Estimates, from a fitted model

For each compound: ML-estimated hardness [HV]; ML-estimated volume per atom [Å³]; ML-estimated bulk modulus [GPa]; ML-estimated linear thermal expansion coefficient [ppm/K]
HfO1.92S0.08: 1039 11.7 201 6.4
ZrGa0.8836Ge0.0564: 796 19.0 118 10.2
BaZr0.25Ti0.75Se3: 215 26 52 19.4
Pd0.08Pt0.99Se1.95O0.05: 165 20 54 10.2
PrLi: 60 29 24.1 19.0
Co1.26MnGa1.74: 557 12.8 139 13.2
BaO6: 170 15.7 24.4 28.8
MgNd2Si2: 554 23 72 11.8
Rh0.3Ir0.7: 170 14.0 324 7.1
Nd3In5O12: 959 14.0 158 8.8
cubic TlCrFeCo (Fm-3m, #225): 321 14.1 128 15.0
ZnC: 675 11.5 123 11.8
KPH2S4: 112 21 14.2 29.7
Ag0.0045Sb1.94Au0.0255S2.94: 87 25 26.9 18.5
Re0.19Os0.81: 703 14.1 401 5.1
Cd4O: 150 19.4 58 20.7
tetragonal Fe0.9215Cr0.0485Sb1.99As0.02O4 (P42/mbc, #135): 262 15.6 48.2 9.1
TbInAg: 298 23 77 14.7
Bi8GeOs4 (I41/acd): 343 24 96 11.2
hexagonal AlIr2C (P63/mmc, #194): 920 12.1 273 8.0
Ga6Ni21Y2: 632 12.6 161 12.5
Al4Ti3O12: 1250 10.2 183 9.1
CsLiS: 127 26 23.0 30.6
Mn2.15Ir5Si0.04B1.96: 674 12.3 263 9.3
HgFe2Se3: 129 23 34.3 13.1
Ni3O: 453 10.1 184 12.8
Pr4SiCo: 339 27 50.1 12.2
Zr1.22La2Hf0.78O7: 1069 14.2 162 9.5
ScFe: 304 16.3 100 12.9
orthorhombic Al3BO5 (Pbam, #55): 1604 9.2 195 6.3
Y2BIr14: 752 15.5 279 6.6
SmB2Ru2: 922 14.2 174 7.0